LaSe(100) (Fm$\bar{3}$m) on top of MoS$_2$(0001) (P6$_3$/mmc); ML-r2SCAN+rVV10 (remark: this method failed a lab check); work of separation: 0.91 J/m²
Ag(100) (Fm$\bar{3}$m) on top of GaP(100) (F$\bar{4}$3m), coincidence cell 2; ML-r2SCAN+rVV10 (remark: this method failed a lab check); work of separation: 1.52 J/m²
ThP(100) (Fm$\bar{3}$m) on top of PtAs$_2$(100) (Pa$\bar{3}$); ML-r2SCAN+rVV10 (remark: this method failed a lab check); work of separation: 1.79 J/m²
I4/mmm CsAuCl3(001) on I41md NbAs(001); ML-r2SCAN+rVV10 (remark: this method failed a lab check); work of separation: 2.17 J/m²